Machine-learning estimates for possibly hypothetical materials (not calculations).

We ran ML-r²SCAN+rVV10 on C₈H₇Cl₂B₃S in P1 and found that its lower limit of lattice thermal conductivity is 0.9 W/m-K.

When LiZnCuSiS₂O₂ in I4̄ is calculated with ML-r²SCAN, the lower limit of lattice thermal conductivity is 1.1 W/m-K.

We ran ML-r²SCAN+rVV10 on Nd₅P₄Te in Immm (remark: probably metallic, and in good metals electrons carry most of the heat) and found that its lower limit of lattice thermal conductivity is 0.67 W/m-K.

When MnAl2 in I4/mmm is calculated with ML-r²SCAN (remark: probably metallic, and in good metals electrons carry most of the heat), the lower limit of lattice thermal conductivity is 1.4 W/m-K.

When H₃AcO₃ in P1̄ is calculated with ML-r²SCAN+rVV10, the lower limit of lattice thermal conductivity is 0.9 W/m-K.

When HoZn in I4/mmm is calculated with ML-r²SCAN (remark: probably metallic, and in good metals electrons carry most of the heat), the lower limit of lattice thermal conductivity is 0.56 W/m-K.

We ran ML-r²SCAN on La₃AsSnS₇ in P6₃ and found that its lower limit of lattice thermal conductivity is 0.56 W/m-K.

When YZrSe₃ in Pnma is calculated with ML-r²SCAN (remark: probably metallic, and in good metals electrons carry most of the heat), the lower limit of lattice thermal conductivity is 0.64 W/m-K.

We ran ML-r²SCAN on MgThFeIr in F-43m (remark: probably metallic, and in good metals electrons carry most of the heat) and found that its lower limit of lattice thermal conductivity is 0.59 W/m-K.

We ran ML-r²SCAN+rVV10 on DyAl2PH3Br3 in P31 and found that its lower limit of lattice thermal conductivity is 0.50 W/m-K.

We ran ML-r²SCAN on ordered TbMg₀.₂₅Zn₀.₇₅ in R3̄m (remark: probably metallic, and in good metals electrons carry most of the heat) and found that its lower limit of lattice thermal conductivity is 0.52 W/m-K.

We ran ML-r²SCAN on Y₃Fe₂Pt₂Si₄ in Immm (remark: probably metallic, and in good metals electrons carry most of the heat) and found that its lower limit of lattice thermal conductivity is 0.9 W/m-K.

When SrB₁₂H₁₂ in P31c is calculated with ML-r²SCAN, the lower limit of lattice thermal conductivity is 1.3 W/m-K.

We ran ML-r²SCAN on Ba2TmSi2Pt4Au in C2/m (remark: probably metallic, and in good metals electrons carry most of the heat) and found that its lower limit of lattice thermal conductivity is 0.45 W/m-K.

When As3Se4 in R-3m is calculated with ML-r²SCAN+rVV10 (remark: probably metallic, and in good metals electrons carry most of the heat), the lower limit of lattice thermal conductivity is 0.46 W/m-K.

When Y₄Sc₃Tl₃Si₁₈Pd₄ in P3m1 is calculated with ML-r²SCAN (remark: probably metallic, and in good metals electrons carry most of the heat), the lower limit of lattice thermal conductivity is 0.9 W/m-K.

When MnRh₅Mg₂ in I4̄2m is calculated with ML-r²SCAN (remark: probably metallic, and in good metals electrons carry most of the heat), the lower limit of lattice thermal conductivity is 1.1 W/m-K.

When La₃Tl₅S₁₂ in Ia3̄d is calculated with ML-r²SCAN, the lower limit of lattice thermal conductivity is 0.47 W/m-K.

We ran ML-r²SCAN on SrMgHg₂Se₄ in Cmm2 and found that its lower limit of lattice thermal conductivity is 0.35 W/m-K.

When Ce2Pd2Ge in C2/c is calculated with ML-r²SCAN (remark: probably metallic, and in good metals electrons carry most of the heat), the lower limit of lattice thermal conductivity is 0.53 W/m-K.

We ran ML-r²SCAN on La2ZrRh4Ge3 in P-4m2 (remark: probably metallic, and in good metals electrons carry most of the heat) and found that its lower limit of lattice thermal conductivity is 0.72 W/m-K.

We ran ML-r²SCAN on SrIrSc in P4/nmm (remark: probably metallic, and in good metals electrons carry most of the heat) and found that its lower limit of lattice thermal conductivity is 0.43 W/m-K.

We ran ML-r²SCAN on LaFeSb₂Pd₂O₁₂ in Pmn2₁ and found that its lower limit of lattice thermal conductivity is 1.4 W/m-K.

When RbHgBr₃ in P6₃/mmc is calculated with ML-r²SCAN+U+rVV10, the lower limit of lattice thermal conductivity is 0.23 W/m-K.

When Ca₅YTe₆ in C2/m is calculated with ML-r²SCAN+rVV10 (remark: probably metallic, and in good metals electrons carry most of the heat), the lower limit of lattice thermal conductivity is 0.52 W/m-K.

When AlCuAgPt3 in P-3 is calculated with ML-r²SCAN (remark: probably metallic, and in good metals electrons carry most of the heat), the lower limit of lattice thermal conductivity is 0.74 W/m-K.

We ran ML-r²SCAN on Ti9W9Re8Tc6 in P42/mcm (remark: probably metallic, and in good metals electrons carry most of the heat) and found that its lower limit of lattice thermal conductivity is 1.1 W/m-K.

When CdMnO₃ in Pnma is calculated with ML-r²SCAN+U, the lower limit of lattice thermal conductivity is 1.7 W/m-K.

When TbCoSn2 in P-1 is calculated with ML-r²SCAN (remark: probably metallic, and in good metals electrons carry most of the heat), the lower limit of lattice thermal conductivity is 0.54 W/m-K.

We ran ML-r²SCAN on Mn3NiS6 in R-3 (remark: probably metallic, and in good metals electrons carry most of the heat) and found that its lower limit of lattice thermal conductivity is 0.9 W/m-K.

When Tl3Ir8 in C2/m is calculated with ML-r²SCAN (remark: probably metallic, and in good metals electrons carry most of the heat), the lower limit of lattice thermal conductivity is 0.52 W/m-K.

When Ca2As2Se5 in P21 is calculated with ML-r²SCAN+rVV10, the lower limit of lattice thermal conductivity is 0.45 W/m-K.